{"compound": "Bi(0001)/KAlF4(102) interface", "method": "ML-r2SCAN+rVV10 with HSE06 band edges", "remark": "this method failed a lab check", "E_c − E_F at the interface [eV]": 3.13}
{"compound": "AlGaN2(0001) contacted by IrGa", "method": "ML-r2SCAN with HSE06 band edges", "remark": "this method failed a lab check", "E_c − E_F at the interface [eV]": 1.74}
{"compound": "Y3Au2 on ZnO(10-10)", "method": "ML-r2SCAN", "specific interfacial energy [J m⁻²]": -4.61}
{"compound": "amorphous Ti0.7Er0.3O1.85 on monolayer WSe2", "method": "ML-r2SCAN with hybrid band edges", "remark": "a learned potential made the glass; this method failed a lab check; 4f levels left out", "ΔE_c (insulator relative to the semiconductor) [eV]": 0.36}
{"compound": "Ba3ZnPtO6", "space_group": "C2/c", "method": "ML-r2SCAN", "modulus of elasticity in shear [GPa]": 41.8}
{"compound": "nickel bismuthide", "space_group": "P63/mmc", "system": "neutral vacancy on the Bi sublattice (V_Bi), bismuth-rich environment", "method": "ML-r2SCAN", "formation energy [eV]": 2.26}
{"compound": "Ag2ZnGeS4", "space_group": "Pc", "system": "Li incorporated on the Zn sublattice (Li_Zn)", "method": "ML-HSE06", "remark": "further charges may be stable", "transition level ε(0/-) measured from the VBM [eV]": 0.11}
{"compound": "TiSb2(101)/Ta3N5(001) interface", "method": "ML-r2SCAN+rVV10 with HSE06 band edges", "remark": "this method failed a lab check", "E_c − E_F at the interface [eV]": 0.22}
{"compound": "zinc tin phosphide", "space_group": "I-42d", "method": "ML-r2SCAN, quasi-harmonic to first order", "mean linear thermal expansion coefficient at 300 K from r2SCAN [ppm/K]": 6.1}
{"compound": "CoSi2(111)–1L SnSe interface", "method": "ML-r2SCAN+rVV10", "unrelaxed interfacial cleavage energy [J m⁻²]": 0.94}
{"compound": "Mg(0001) on La2SiO5(−101) (X1 oxyorthosilicate structure)", "method": "ML-r2SCAN+rVV10", "remark": "this method failed a lab check", "W_sep [J m⁻²]": 0.74}
{"compound": "Mn2Ta2O7 (010)", "space_group": "C2/m", "system": "from the bulk band edges", "method": "ML-r2SCAN+U", "E_vac − E_VBM [eV]": 5.93}
{"compound": "FeSn2Te2PdS2 (100)", "space_group": "P21/c", "method": "ML-r2SCAN", "E_vac − E_F [eV]": 4.74}
{"compound": "PtCaF6", "space_group": "P-1", "method": "ML-r2SCAN", "conduction-band effective mass [m_e]": 4.5}
{"compound": "La2Er2Mg2InCu", "space_group": "P-4m2", "method": "ML-r2SCAN", "bulk elastic modulus [GPa]": 49.3}
{"compound": "LaNp7Ni9Ge16", "space_group": "Cmcm", "method": "ML-r2SCAN", "formation energy from the elements [eV per atom]": -0.57}
{"compound": "Ag8Zn3Sc4ZrF28", "space_group": "R-3m", "method": "ML-r2SCAN", "estimated E_gap [eV]": 1.01}
{"compound": "ZrC(100)–1L SnO interface", "method": "ML-r2SCAN+rVV10 with HSE06 band edges", "remark": "this method failed a lab check", "E_c − E_F at the interface [eV]": 1.81}
{"compound": "VSb2 on α-Ga2O3(0001)", "method": "ML-r2SCAN", "specific interfacial energy [J m⁻²]": 0.85}
{"compound": "a-Si23.7Ti5.1Sr4Ta3.6O48.9N14.6", "method": "ML-HSE06", "remark": "a learned potential made the glass", "estimated electronic gap counting tail states [eV]": 3.44}
{"compound": "Mg2FeCl6 (110)", "space_group": "P42/mnm", "method": "ML-r2SCAN+U", "surface energy [J m⁻²]": 0.31}
{"compound": "NaInSi2P4", "space_group": "I-4", "system": "Al incorporated on the Si sublattice (Al_Si)", "method": "an ML model of the study of a defect (r2SCAN, against HSE06's band edges)", "remark": "further charges may be stable", "defect formation enthalpy at mid-gap E_F under the growth conditions most favourable to the defect [eV]": 0.47}
{"compound": "SrSnAs2", "space_group": "I-42d", "system": "Sr_i diffusion, ion charge: 2, path: the easiest", "method": "ML-r2SCAN on a learned potential's paths", "migration barrier [eV]": 0.47}
{"compound": "interface of Hg0.125Zn0.875Se with Si0.78125Ge0.15625Sn0.0625 on a (001) Ge substrate", "method": "ML-HSE06 + SOC", "remark": "this method failed a lab check", "E_v(first layer) - E_v(second layer) [eV]": -0.82}
{"compound": "a-Te-Si-Zn (30 at.% Si and 21 at.% Zn, balance Te)", "method": "ML-r2SCAN+rVV10", "remark": "a learned potential made the glass", "energy of formation [eV per atom]": -0.10}
{"compound": "BL NaPH2O2", "method": "ML-r2SCAN+rVV10", "remark": "this method failed a lab check", "work of separation W_sep [J m⁻²]": 0.175}
{"compound": "Al2SiTe (001)", "space_group": "Pna21", "method": "ML-r2SCAN+rVV10", "surface energy [J m⁻²]": 0.76}
{"compound": "HfNi2Ge", "space_group": "Pccn", "method": "ML-r2SCAN", "ρ(300 K) [μΩ·cm]": 57}
{"compound": "cubic GaN(100) with a RuO2(100) overlayer", "method": "ML-r2SCAN+rVV10", "remark": "this method failed a lab check", "W_sep [J m⁻²]": 3.60}
{"compound": "La8RuIr5", "space_group": "I-4", "method": "ML-r2SCAN", "estimated E_gap [eV]": 0.00}
{"compound": "Sr2ScIn5", "space_group": "P4/mmm", "system": "(100) surface", "method": "ML-r2SCAN", "E_vac − E_F [eV]": 3.49}
{"compound": "Mo3Ga(100) with a Ba2ZnO3(001) overlayer", "method": "ML-r2SCAN+rVV10", "remark": "this method failed a lab check", "W_sep [J m⁻²]": 2.01}